ML-r2SCAN gives LaScCo$_{2}$Si$_{4}$ (Pm) a bulk modulus of 125 GPa.
ML-r2SCAN+rVV10 gives Rb$_{2}$PdSe$_{2}$ (Immm) (temperature: 300) a mean lattice thermal conductivity with one isotope of each element at 300 K by the Boltzmann equation in r2SCAN of 2.44 W/(m K).
ML-r2SCAN+rVV10 gives CuSe$_{2}$(010)/GeAsSe(001) (remark: this method failed a lab check) a work of separation of 0.30 J/m².
ML-r2SCAN+rVV10 with HSE06 band edges gives the potassium self-interstitial in K$_{3}$BN$_{2}$ (C2/c) (growth conditions giving the lowest defect formation energy) (remark: further charges may be stable) a formation energy with Fermi level in mid gap of 0.55 eV.
ML-HSE06 gives the (1-11) surface of ZnNbO3F (P-1) (from the bulk band edges) an ionization energy of 8.85 eV.
ML-r2SCAN predicts that C14 LaOs$_{2}$ has a bulk modulus of 187 GPa.
ML-r2SCAN+rVV10 with HSE06 band edges gives I-42m Cu2CdGeTe4(001) on I-42d CuGaS2(101) a valence offset (film less substrate) of 0.71 eV.
ML-r2SCAN+U+rVV10 predicts that Mn$_{3}$(SO$_{3}$)$_{4}$ (P$\bar{1}$) has an estimated band gap of 1.03 eV.
ML-r2SCAN+rVV10 predicts that TaAs(001)/BeTe(100), coincidence cell 2 (remark: this method failed a lab check) has a work of separation of 2.37 J/m².
ML-r2SCAN predicts that a-HfSiO$_{4}$ covered by Os$_{3}$Pt (remark: a learned potential made the glass; this method failed a lab check) has an effective work function of 4.96 eV.
ML-r2SCAN predicts that Zn$_{35}$MnO$_{36}$ (P3m1) has an estimated band gap of 0.40 eV.
ML-r2SCAN with HSE06's shift predicts that glassy Ti$_{35.7}$O$_{50.2}$N$_{14.1}$ (remark: a learned potential made the glass; this method failed a lab check) has an estimated Tauc gap of 3.24 eV.
ML-r2SCAN predicts that the (011) surface plane of CoAl$_{2}$Si (Pna2$_{1}$) has a surface energy of 1.53 J/m2.
ML-r2SCAN predicts that IrPdCuGa (F$\bar{4}$3m) has a plasma frequency of 5.50 eV.
ML-r2SCAN+rVV10 gives glassy aluminum-tellurium-selenium (17 at.% Al, 50 at.% Te and 33 at.% Se) (remark: a learned potential made the glass) a formation energy of -0.24 eV/atom.
ML-r2SCAN predicts that a-HfO$_{2}$ covered by crystalline YScC$_{2}$, with 2 O/nm² at the interface (remark: a learned potential made the glass; this method failed a lab check) has an effective work function of 3.38 eV.
ML-r2SCAN predicts that the (110) surface of Ti3WN6 (Cmc21) has an ionization energy of 6.01 eV.
ML-r2SCAN predicts that ScGe$_{9}$Cd$_{2}$ (P4/mbm) has a bulk modulus of 65 GPa.
ML-HSE06 gives K16Rb7Li8TlCl32 (P-1) an estimated band gap of 5.31 eV.
ML-r2SCAN+rVV10 predicts that bilayer CuGaSeO3F3 (remark: this method failed a lab check) has a work of separation of 0.416 J/m².
ML-HSE06 + spin-orbit coupling gives the junction between InGaAs (In content 18.75%) and Al$_{0.625}$Ga$_{0.375}$As$_{0.8125}$P$_{0.1875}$ on a (001) GaAs substrate (remark: this method failed a lab check) an electron barrier from the first layer into the second of 0.40 eV.
ML-r2SCAN predicts that glassy La$_{22.8}$Al$_{8.9}$Si$_{6.9}$O$_{61.4}$ (remark: a learned potential made the glass) has an estimated gap with tail states of 4.24 eV.
ML-r2SCAN predicts that Y$_{2}$PtCu (Pmn2$_{1}$) has a bulk modulus of 89 GPa.
ML-r2SCAN+rVV10 predicts that TiAlN$_{2}$(001) [rock salt (100)]/Cu$_{2}$CdSiTe$_{4}$(103) (remark: this method failed a lab check) has a work of separation of 1.22 J/m².